Surrogate-model predictions

* rhombohedral LiRhO2(0001)/tetragonal Si3Ge(112) [diamond structure (110)] stack: surrogate r2SCAN+rVV10 work of separation 0.6 J/m²
* trigonal discandium carbide (0001)/cubic boron arsenide (111)A stack: surrogate r2SCAN+rVV10 (remark: this method failed a lab check: work of separation) work of separation 4.1 J/m²
* orthorhombic ZrPtGe(001)/orthorhombic dinickel germanide (001) stack: surrogate r2SCAN+rVV10 work of separation 3.6 J/m²
* AgMg(110)/wurtzite-type aluminum nitride (11−20) stack: surrogate r2SCAN+rVV10 (remark: this method failed its lab check) work of separation 1.3 J/m²
* hexagonal nickel antimonide (10-10)/hexagonal zinc oxide (11-20) stack: surrogate r2SCAN+rVV10 (remark: this method failed a lab check: work of separation) work of separation 0.7 J/m²
* 413 MAX phase AlTi4N3(0001)/bcc sodium(111) stack: surrogate r2SCAN+rVV10 work of separation 1.5 J/m²
* hexagonal niobium diboride (0001)/fcc rhodium(111) stack: surrogate r2SCAN+rVV10 work of separation 6.1 J/m²
* cubic gallium phosphide (110)/orthorhombic magnesium germanium nitride (010) stack: surrogate r2SCAN+rVV10 work of separation 1.4 J/m²
* zirconium(0001)/tungsten carbide-type molybdenum monocarbide (10−11) stack: surrogate r2SCAN+rVV10 (remark: this method has passed no lab check, and failed one on pairs that react) work of separation 4.4 J/m²
* fcc aluminum(100)/cubic Mo3Ge(110) stack: surrogate r2SCAN+rVV10 work of separation 4.6 J/m²
* I41/a BaWO4(001) on Pm-3m KZnF3(100): surrogate r2SCAN+rVV10 work of separation 0.9 J/m²
* β′-NbRu(101)/hexagonal LaZn5(11-21) stack: surrogate r2SCAN+rVV10 work of separation 3.2 J/m²
* trigonal MgBe2N2(10-11)/orthorhombic potassium cuprate(III) (010) stack: surrogate r2SCAN+rVV10 work of separation 0.8 J/m²
* gallium(010)/hafnium oxide (111) (baddeleyite type) stack: surrogate r2SCAN+rVV10 (remark: this method failed a lab check: a work of adhesion's change between two substrates) work of separation 0.7 J/m²
* rock-salt protactinium nitride (111)/rhombohedral molybdenum disulfide (0001) stack: surrogate r2SCAN+rVV10 (remark: this method failed a lab check: work of separation) work of separation 1.9 J/m²
* CaCu5-type ThIr5(0001)/L12 NbIr3(111) stack: surrogate r2SCAN+rVV10 work of separation 5.8 J/m²
* cubic MgAu(110)/tetragonal tellurium dioxide (100) stack: surrogate r2SCAN+rVV10 (remark: this method failed a lab check: work of separation) work of separation 1.5 J/m²
* rock-salt sodium hydride (100)/monoclinic bismuth dioxide (100) stack: surrogate r2SCAN+rVV10 work of separation 0.8 J/m²
* tetragonal HfSiS(001)/rhombohedral barium hexafluorostannate (10-10) stack: surrogate r2SCAN+rVV10 (remark: this method failed a lab check: work of separation) work of separation 0.8 J/m²
* L12 trinickel silicide (110)/C40 tantalum digermanide (0001) stack: surrogate r2SCAN+rVV10 work of separation 4.3 J/m²
* orthorhombic AuSn4(001)/body-centered tetragonal indium(001) stack: surrogate r2SCAN+rVV10 work of separation 1 J/m²
* trigonal magnesium iodide (0001)/c-BN(100) stack: surrogate r2SCAN+rVV10 work of separation 0.2 J/m²
* hexagonal tungsten diboride (10-12)/tetragonal tantalum arsenide (103) stack: surrogate r2SCAN+rVV10 work of separation 2.4 J/m²
* β′-NbRu(101)/zircon-type zirconium silicate (100) stack: surrogate r2SCAN+rVV10 (remark: this method failed a lab check: work of separation) work of separation 1.5 J/m²